formula	space group	theory	remark	result
Sc(0001) on SrHfO3(001) (orthorhombic perovskite structure)	-	ML-r2SCAN+rVV10	this method failed a lab check	work of separation 2.09 J/m²
SrSc2Ge2O8	R-3	ML-hybrid DFT (HSE06)	-	formation energy -2.71 eV per atom
SrCu2F8	#97	ML-r2SCAN+U and HSE06	-	static dielectric constant 4.46
MgPt2Al2(01-11)	#164	ML-RPBE	-	adsorption energy of H by RPBE -0.17 eV
Pt (111)–WO3 (001) interface	-	ML-r2SCAN+rVV10	this method failed a lab check	work of separation 0.57 J/m²
Mo2Fe4P3(21-31)	#189	ML-DFT (r2SCAN)	-	adsorption energy of CH3 by r2SCAN -0.07 eV
Fr2Sc2H2IBr6	#112	ML-r2SCAN+rVV10	-	hole mass 7.1 m_e
NH4PO2F2	#62	ML-hybrid DFT (HSE06)	-	electronic permittivity 2.12